ML estimates for real and hypothetical materials (not simulated directly):

Fm-3m HfC(100) on P21/m TiS3(001) by ML-r2SCAN+rVV10 with HSE06 band edges (remark: this method failed a lab check) → electron barrier 0.16 eV
Y4Pt9Al24 in C2/m, (0 0 1) face by ML-RPBE → adsorption energy of CO by RPBE -0.55 eV
a-La–Si–Ti–O (19.8 at.% La, 14.3 at.% Si, 2.6 at.% Ti and 63.4 at.% O) by an ML model of a learned potential → density 4.82 g/cm³
Pd(111)/NaTaO3(001) interface by ML-r2SCAN+rVV10 (remark: this method failed a lab check) → work of separation 0.98 J/m²
Ni9Ir2Cu in P4/mmm by ML-r²SCAN → estimated band gap 0.00 eV
Gd7ScMo12O48 in R3 by ML-HSE → electronic permittivity 2.88
zinc-blende MgS, Ni_Mg center by ML-HSE (remark: further charges may be stable) → transition level above valence band (0/-1) 3.19 eV
Ni3Be electrode on a-Al2O3, with 4.5 O/nm² at the interface by ML-r²SCAN (remark: a learned potential made the glass) → unrelaxed work of separation 2.66 J/m²